# Values estimated by a neural network for possibly hypothetical materials (not first-principles results)

formula; symmetry; system; theory; remark; result
trigonal La₁₂Er₄Co₇Ag₃Sb₆; P3̄m1; -; ML-r²SCAN; -; bulk modulus B0 62 GPa
Hf2ScAg15; Ima2; -; ML-r²SCAN; -; rigidity modulus 32.1 GPa
Cu alloyed with As (T = 700 K); -; -; ML-r²SCAN; -; intergranular segregation free energy -0.59 eV
orthorhombic Cr₇Li₈Ga₇; Cmmm; -; ML-LDA; -; bulk modulus B0 82 GPa
LiCl(100)/TlSe(211) heterojunction; -; -; ML-r²SCAN+rVV10 with HSE06 band edges; -; valence band lineup (LiCl measured from TlSe) -3.03 eV
amorphous Ta62As38 oxide; -; -; ML-HSE06; a learned potential made the glass; predicted band gap including tail states 4.59 eV
Cd3ZnSe4; P-43m; Li on Zn's site; ML-r²SCAN+rVV10 with HSE06 band edges; further charges may be stable; acceptor ionization energy (0/-) 0.09 eV
orthorhombic Ba₂Nb₃As₂S₃; C222; -; ML-GW (G0W0@r²SCAN); -; predicted E_gap 0.27 eV
bilayer of RhNiTe₄; -; -; ML-r²SCAN+rVV10; this method failed a lab check; work of adhesion 0.743 J m⁻²
Li3AlTe3; Cmc21; -; ML-r²SCAN; -; high-frequency dielectric constant ε∞ (r2SCAN) 4.94
WN/GaSb(001); -; -; ML-r²SCAN; -; interfacial energy -0.95 J m⁻²
amorphous SiO₂–HfO₂ dielectric stack incorporating a layer of Y–Be–O with cation fractions of 75% Y and 25% Be; -; -; ML-r²SCAN; "a learned potential made the glass; this method failed a lab check; the HfO2 is largely crystalline"; Vt shift -0.304 V
tetragonal ScAgTe₂(001) surface; P4̄2₁m; from the bulk band edges; ML-r²SCAN+rVV10; -; IP 4.89 eV
RbNaMgSiO4; I-4; -; ML-HSE06; -; predicted E_gap 5.70 eV
orthorhombic K₃Li₂IO₆; Pna2₁; -; ML-r²SCAN+U; -; me* 0.64 m_0
Nb₆C₅/ZnSe(110); -; -; ML-r²SCAN with HSE06 band edges; this method failed a lab check; n-type SBH 0.76 eV
CaF₂(111) with a LaMg₃(111) overlayer; -; -; ML-r²SCAN+rVV10; this method failed a lab check; interfacial work of separation 0.57 J m⁻²
SnTe(100)/cubic GaN(110) heterojunction; -; -; ML-r²SCAN+rVV10 with HSE06 band edges; -; valence band lineup (SnTe measured from GaN) 2.36 eV
melt-quenched amorphous B₂O₃-Nb₂O₅ (molar ratio 85:15); -; -; ML-r²SCAN with HSE06's shift; "a learned potential made the glass; this method failed a lab check"; predicted Eg (Tauc) 4.90 eV
RuB₂(110)/BeSe(100) stack; -; -; ML-r²SCAN+rVV10 with HSE06 band edges; this method failed a lab check; n-type SBH 1.95 eV
melt-quenched amorphous Hf₀.₆₈Zr₀.₃₂O₁.₀₂N₀.₆₅; -; -; ML-r²SCAN+rVV10; a learned potential made the glass; Young modulus 159 GPa
orthorhombic Hf₂Cd₂TeAs₅; Cmm2; -; ML-r²SCAN+rVV10; -; bulk modulus B0 76 GPa
hexagonal SrV₄O₁₁; P6₃22; neutral point defect Va_Sr, Sr-rich; ML-r²SCAN; -; ΔEf 11.12 eV
monoclinic CaMg₃Al₁₂Te₄O₁₆; C2; -; ML-r²SCAN; -; predicted E_gap 1.27 eV